Estimates for ideal, clean interfaces

YAg(111) (Pm-3m)/NbAu2(11-20) (P6/mmm) junction / estimated r²SCAN+rVV10 / work of separation: 3.06 J/m²
Ta3AlC2(0001) (P6_3/mmc)/Nb2B3(010) (Cmcm) junction / estimated r²SCAN+rVV10 / work of separation: 4.62 J/m²
NbPd3(101) (I4/mmm)/HfN(100) (Fm-3m) junction / estimated r²SCAN+rVV10 / work of separation: 2.73 J/m²
La(111) on an anti-anatase-type Mo2N(001) substrate / estimated r²SCAN+rVV10 (remark: this method has passed no lab check, and failed one on pairs that react) / work of separation: 2.75 J/m²